Surrogate-model predictions

Q: What does ML-predicted r2SCAN+rVV10 give for a tetragonal Zr₃Te(100)/oP₁₀-CrB₄(101) stack?
A: The W_sep is 3.4 J m-2.

Q: What does ML-predicted r2SCAN+rVV10 give for a hexagonal Ho(0001)/trigonal SrMg₂Sb₂(0001) stack (remark: this method failed a lab check: work of separation)?
A: The W_sep is 1.61 J m-2.

Q: What does ML-predicted r2SCAN+rVV10 give for a cubic HoTe(100)/tetragonal NbPd₃(001) stack?
A: The W_sep is 2.5 J m-2.

Task: estimate the ML-predicted r2SCAN+rVV10 result for a cubic TiW(110) [bcc (110)]/cubic ZrMo₂(110) stack.
Answer: W_sep 4.6 J m-2